Properties predicted by machine learning for real and hypothetical materials.

ML-r2SCAN+rVV10 run on tetragonal Al2SbAs (space group P-4m2) finished: phonon free energy F_ph(200 K) = 20.2 meV/atom
ML-r²SCAN run on orthorhombic SrScNi (space group Cmcm) finished: magnetization M = 0.001 μB per atom
ML-r²SCAN run on trigonal NaMn3Al6 (space group P3m1) finished: characteristic Debye temperature Θ = 476 K
ML-r²SCAN run on monoclinic MgIn4Sn (space group C2/c) finished: real relative permittivity (n² − k²) at 633 nm = -39.5
ML-r2SCAN+rVV10 run on monoclinic Cs2NaVS4 (space group P21/m), temperature: 300 K finished: median phonon scattering time for heat-carrying modes = 5.6 ps
ML-r2SCAN+rVV10 run on monoclinic C8H12I2 (space group C2/c) finished: m*_DOS,h = 5.6 mₑ
ML-r2SCAN+rVV10 run on monoclinic Cs3Cu3Ta2S8 (space group C2/c) finished: estimated band gap volume deformation potential = 0.44 eV
ML-r²SCAN run on Hf3Au2Sb4 (space group C2/m) finished: quasi-static Q_LSPR (−ε_1/ε_2) at 633 nm = 0.01
ML-r2SCAN+U and HSE06 run on K3Ni2IO9 (space group P63/mmc) finished: R (below E_g) = 0.086
ML-r²SCAN run on monoclinic TiGaFe3 (space group C2/c) finished: stiffness matrix element C12 = 99 GPa
ML-r²SCAN run on orthorhombic LaHfPd4 (space group Pmmm) finished: imaginary relative permittivity (2nk) at 633 nm = 16.9
ML-r2SCAN + spin-orbit coupling run on monoclinic C4H14Al2N2O10P2 (space group P21/c) finished: spin splitting of the valence band = 0.00 meV
ML-r²SCAN run on cubic Y3Pd4Ga4 (space group I-43m) finished: square root of the mean-square Fermi velocity = 3.63 ×10⁵ m/s
ML-r²SCAN run on tetragonal Ga3IO8 (space group P-421m) finished: frequency ω of the strongest infrared-active mode = 517 cm^-1
ML-r2SCAN+U run on Cs3Pu3Ag2Bi4Br18 (space group P3) finished: magnetization M = 0.450 μB per atom
ML-r2SCAN+rVV10 shifted to the HSE06 gap run on Li2OI3 (space group C2/m) finished: refractive-index anisotropy at 589 nm = 1.55